Estimates for ideal, clean interfaces

According to ML-estimated r2SCAN+rVV10, Pm-3m SmRh(110) on Pnma PdGe(101) has a work of separation of 2.64 J/m².
At the ML-estimated r2SCAN+rVV10 level, a film of sodium (110) on β-NaFeO2-type magnesium silicon nitride (100) (remark: this method failed its lab check) shows a work of separation of 1.06 J/m².
According to ML-estimated r2SCAN+rVV10, P63/mmc C(0001) on Pca21 ZrO2(100) (remark: this method failed a lab check: work of separation) has a work of separation of 0.36 J/m².
According to ML-estimated r2SCAN+rVV10, the scandium monoselenide (100)/molybdenum disilicide (001) interface has a work of separation of 1.87 J/m².
According to ML-estimated r2SCAN+rVV10, the indium (110)/calcium titanate (010) interface (remark: this method failed a lab check: work of separation) has a work of separation of 0.66 J/m².
At the ML-estimated r2SCAN+rVV10 level, the FeAl3Si2 (001)/platinum (100) interface shows a work of separation of 5.2 J/m².
According to ML-estimated r2SCAN+rVV10, the KGa3 (112)/NaRhO2 (10-14) interface has a work of separation of 1.43 J/m².
At the ML-estimated r2SCAN+rVV10 level, the cesium azide (101)/Li2AgSb (100) interface shows a work of separation of 0.62 J/m².
According to ML-estimated r2SCAN+rVV10, P-3m1 NiTe2(0001) on I4/mmm Mn2Au(103) has a work of separation of 1.46 J/m².
According to ML-estimated r2SCAN+rVV10, the TiGa3 (112)/zirconium dodecaboride (110) interface has a work of separation of 3.08 J/m².
According to ML-estimated r2SCAN+rVV10, the Cu3Al (021)/sodium bromide (100) interface (remark: this method failed a lab check: work of separation) has a work of separation of 0.52 J/m².
At the ML-estimated r2SCAN+rVV10 level, P6/mmm BaAg5(0001) on P63/mmc TiSe(10-10) shows a work of separation of 1.02 J/m².